Machine-learning estimates, not calculations

crystal, functional, remark, work of separation [J m⁻²]
B-type pentoxide-structured Nb₂O₅(110) with an Al(111) overlayer, estimated r2SCAN+rVV10, this method failed a lab check: a work of adhesion's change between two substrates, 1.26
orthorhombic WP₂(010) with a tetragonal MoB(001) overlayer, estimated r2SCAN+rVV10, -, 2.13
trigonal SrSb₂O₆(11-20) with a cubic YMg(111) overlayer, estimated r2SCAN+rVV10, this method failed a lab check: work of separation, 4.4
rhombohedral AlF₃(10-11) with a tetragonal TiSb₂(110) overlayer, estimated r2SCAN+rVV10, this method failed a lab check: work of separation, 0.77
cubic CeO₂(110) with a cubic K(100) overlayer, estimated r2SCAN+rVV10, this method failed a lab check: work of separation, 0.82
P213 PdGa(100) on P63/mmc Pt2B(0001), estimated r2SCAN+rVV10, -, 3.19
cubic Ir₂P(100) with a TaN(11-20) (P-62m) overlayer, estimated r2SCAN+rVV10, -, 3.25
cubic Na₂O(110) with a cubic LaSn₃(110) overlayer, estimated r2SCAN+rVV10, this method failed a lab check: work of separation, 1.24
trigonal TiS₂(0001) with a cubic LaNi₂(111) overlayer, estimated r2SCAN+rVV10, this method failed a lab check: work of separation, 1.69
rhombohedral LaAlO₃(10-14) with a cubic V(110) overlayer, estimated r2SCAN+rVV10, this method failed a lab check: work of separation, 2.27
cubic YbHg(111) with a hexagonal NbB₂(0001) overlayer, estimated r2SCAN+rVV10, -, 2.83
cubic Ir(111) with a cubic HoTe(100) overlayer, estimated r2SCAN+rVV10, -, 2.83
orthorhombic Ba₂PdF₆(100) with a cubic BaMoO₃(100) overlayer, estimated r2SCAN+rVV10, this method failed a lab check: work of separation, 1.51
InSe(0001) (P6₃/mmc) with a cubic BaNbO₃(110) overlayer, estimated r2SCAN+rVV10, this method failed a lab check: work of separation, 0.44
cubic CuI(110) with a hexagonal Ti₅Si₃(10-10) overlayer, estimated r2SCAN+rVV10, this method failed a lab check: work of separation, 1.95
tetragonal TaP(101) with a hexagonal WC(10-10) overlayer, estimated r2SCAN+rVV10, -, 3.54